Learned estimates of DFT results for known or invented materials (not calculations):

When PtTeCl6 (I4_122, tetragonal) is calculated with ML-r2SCAN+U, the density is 3.79 g/cm³.
When Ti4Sb2CO (P-3m1) is calculated with ML-r2SCAN meta-GGA, the density is 6.38 g/cm³.